## monolayer MoSe2 on NiSi2(111)
ML-r2SCAN+rVV10 with HSE06 band edges results
remark: this method failed a lab check
ΦBn: 0.70 eV